Surrogate-model predictions

Task: estimate the estimated r2SCAN+rVV10 result for CuPd(110) on HfC(001) (remark: this method has passed no lab check, and failed one on pairs that react).
Answer: work of separation W_sep 2.85 J/m²

Task: estimate the estimated r2SCAN+rVV10 result for Pt(001) on Ti-ended Ti2AlN(0001) (211 MAX structure) (remark: this method has passed no lab check, and failed one on pairs that react).
Answer: work of separation W_sep 6.66 J/m²

Task: estimate the estimated r2SCAN+rVV10 result for the V(100) [Im-3m]/Ga₄GeO₈(20-1) [C2/m] interface (remark: this method failed a lab check: work of separation).
Answer: work of separation W_sep 1.48 J/m²

Task: estimate the estimated r2SCAN+rVV10 result for the Li(100) [Im-3m]/Al₂O₃(01-12) [R-3c] interface (remark: this method failed a lab check: work of separation).
Answer: work of separation W_sep 1.31 J/m²

Q: What does estimated r2SCAN+rVV10 give for the HfTe₃(001) [P2₁/m]/NbN(10-12) [P-6m2] interface?
A: The work of separation W_sep is 1.92 J/m².

Q: What does estimated r2SCAN+rVV10 give for Fm-3m Cu(100) on Pnma GeSe(100) (remark: this method failed a lab check: work of separation)?
A: The work of separation W_sep is 1.27 J/m².

Q: What does estimated r2SCAN+rVV10 give for the TbNiSb(110) [F-43m]/AlAs(110) [F-43m] interface?
A: The work of separation W_sep is 1.32 J/m².

Task: estimate the estimated r2SCAN+rVV10 result for Pnma ZrPtGe(001) on I-42m V3S(100).
Answer: work of separation W_sep 3.38 J/m²

Q: What does estimated r2SCAN+rVV10 give for I-42d ZnGeP2(110) on Pa-3 SrN2O6(110)?
A: The work of separation W_sep is 0.31 J/m².

Q: What does estimated r2SCAN+rVV10 give for the TaN(100) [Fm-3m]/NbAu₂(10-11) [P6/mmm] interface?
A: The work of separation W_sep is 2.67 J/m².

Q: What does estimated r2SCAN+rVV10 give for the Al(111) [Fm-3m]/Er(10-10) [P6₃/mmc] interface?
A: The work of separation W_sep is 2.53 J/m².

Task: estimate the estimated r2SCAN+rVV10 result for the TiSi₂(010) [Cmcm]/NdTe(100) [Fm-3m] interface.
Answer: work of separation W_sep 1.76 J/m²

Q: What does estimated r2SCAN+rVV10 give for the KLaO₂(10-14) [R-3m]/BN(110) [F-43m] interface?
A: The work of separation W_sep is 1.36 J/m².

Task: estimate the estimated r2SCAN+rVV10 result for I41md NbP(103) on P6/mmm LaCu2(0001).
Answer: work of separation W_sep 2.64 J/m²

Q: What does estimated r2SCAN+rVV10 give for the ZnS(0001)B [P6₃mc]/CdCl₂(0001) [R-3m] interface?
A: The work of separation W_sep is 0.23 J/m².

Q: What does estimated r2SCAN+rVV10 give for the FeNi₃(110) [Pm-3m]/Ca₂SiO₄(100) [Pnma] interface (remark: this method failed a lab check: work of separation)?
A: The work of separation W_sep is 1.38 J/m².

Q: What does estimated r2SCAN+rVV10 give for the V₈N(100) [P4₂/mnm]/TiIr₃(100) [Pm-3m] interface?
A: The work of separation W_sep is 6.47 J/m².

Task: estimate the estimated r2SCAN+rVV10 result for Mg(0001) on Si-terminated La₂SiO₅(010) (remark: this method failed a lab check: a work of adhesion's change between two substrates).
Answer: work of separation W_sep 0.73 J/m²

Task: estimate the estimated r2SCAN+rVV10 result for Fm-3m Co2FeAl(110) on P4/nmm NdOCl(001) (remark: this method failed a lab check: work of separation).
Answer: work of separation W_sep 0.42 J/m²

Task: estimate the estimated r2SCAN+rVV10 result for the SiTe₂(10-10) [P-3m1]/NbAs(103) [I4₁md] interface.
Answer: work of separation W_sep 0.82 J/m²

Q: What does estimated r2SCAN+rVV10 give for the Ta₅N₆(0001) [P6₃/mcm]/Ge₂ON₂(010) [Cmc2₁] interface (remark: this method failed a lab check: work of separation)?
A: The work of separation W_sep is 3.29 J/m².

Task: estimate the estimated r2SCAN+rVV10 result for the Tc(10-10) [P6₃/mmc]/Sr₂Sn(001) [Pnma] interface (remark: this method failed a lab check: work of separation).
Answer: work of separation W_sep 2.04 J/m²

Q: What does estimated r2SCAN+rVV10 give for Fm-3m PtSn2(111) on Pm-3m PrMg(100)?
A: The work of separation W_sep is 2.23 J/m².

Task: estimate the estimated r2SCAN+rVV10 result for the W₅Si₃(110) [I4/mcm]/CaMoO₄(112) [I4₁/a] interface (remark: this method failed a lab check: work of separation).
Answer: work of separation W_sep 1.3 J/m²

Q: What does estimated r2SCAN+rVV10 give for the LiO(0001) [P6₃/mmc]/BeO(0001)B [P6₃mc] interface?
A: The work of separation W_sep is 1.64 J/m².

Task: estimate the estimated r2SCAN+rVV10 result for Fm-3m ZrC(100) on Pbam Ti9Se2(010).
Answer: work of separation W_sep 2.62 J/m²

Q: What does estimated r2SCAN+rVV10 give for the Nb₃Au(110) [Pm-3n]/AlN(11-20) [P6₃mc] interface (remark: this method failed a lab check: work of separation)?
A: The work of separation W_sep is 2.75 J/m².

Task: estimate the estimated r2SCAN+rVV10 result for Pmmn Cu3Al(100) on R-3m Bi3Se4(0001).
Answer: work of separation W_sep 0.83 J/m²

Task: estimate the estimated r2SCAN+rVV10 result for P4/nmm BaHI(001) on Fm-3m KBr(100).
Answer: work of separation W_sep 0.24 J/m²

Q: What does estimated r2SCAN+rVV10 give for the Pb(100) [Fm-3m]/SrZrN₂(10-14) [R-3m] interface (remark: this method failed a lab check: work of separation)?
A: The work of separation W_sep is 0.81 J/m².

Task: estimate the estimated r2SCAN+rVV10 result for the Zr₂Si(101) [I4/mcm]/HoMg(100) [Pm-3m] interface.
Answer: work of separation W_sep 2.52 J/m²

Q: What does estimated r2SCAN+rVV10 give for the TaB(010) [Cmcm]/NbAs₂(20-1) [C2/m] interface?
A: The work of separation W_sep is 3.86 J/m².